Surrogate-model predictions for real and hypothetical materials

[ML-r2SCAN+U] rhombohedral La₂CuYO₆ (R-3), at 300 K: isotopically pure lattice thermal conductivity = 1.87 W/(m K)
[ML-r²SCAN] BaGe2O5 (C2/c), at 300 K: isotopically pure lattice thermal conductivity = 3.09 W/(m K)
[ML-r²SCAN] monoclinic Be₂SnAs₆ (C2/m), at 300 K: isotopically pure lattice thermal conductivity = 16.9 W/(m K)
[ML-r2SCAN+rVV10] monoclinic Zn₂Cd₃Bi₂₀Te₂₁Se₁₄ (P2₁/c), at 300 K: isotopically pure lattice thermal conductivity = 0.74 W/(m K)